Estimates for ideal, clean interfaces

- Mo (110) on top of Ti2N (110): ML-r2SCAN+rVV10 interface separation energy 4.01 J/m^2
- Ce (111)/SrF2 (111) interface: ML-r2SCAN+rVV10 (remark: this method failed a lab check: a work of adhesion's change between two substrates) work of interfacial separation per unit area 0.63 J/m^2
- Y2BiO2 (101) on top of Nb3B4 (001): ML-r2SCAN+rVV10 interface separation energy 1.89 J/m^2
- NbAs (101) on top of Na (110): ML-r2SCAN+rVV10 interface separation energy 1.55 J/m^2
- Fm-3m Rh(110) on Pmmn TaNi3(100): ML-r2SCAN+rVV10 interface separation energy 4.88 J/m^2
- Zr (0001)/Ta-terminated Ta2B (001) interface: ML-r2SCAN+rVV10 (remark: this method has passed no lab check, and failed one on pairs that react) work of interfacial separation per unit area 4.02 J/m^2
- Fm-3m Li3Sb(111) on R-3m RbTmS2(10-14): ML-r2SCAN+rVV10 interface separation energy 0.84 J/m^2
- Pb(001) on OsB2(110) (ruthenium diboride structure): ML-r2SCAN+rVV10 (remark: this method has passed no lab check, and failed one on pairs that react) work of interfacial separation per unit area 1.61 J/m^2